Estimates, from a fitted model

ML-estimated fundamental band gap [eV]
Dy₆Nb₄V₂PbO₂₅, 3.4
CuI₀.₉₄Br₀.₀₆, 2.9
Tl₃ClS₄, 2.0
LiAsPdO4, 2.3
BaLaO₃ (Pnma), 4.4
CsNaWO4 (F-43m), 5.1
Nd(CuS)₃, 1.7
Ti3Fe2O9, 2.0